Values estimated by a neural network for known or invented materials (not first-principles results):

YF₃ (001) covered by Na (110) by ML-r2SCAN+rVV10 with HSE06 band edges -> n-SBH 2.40 eV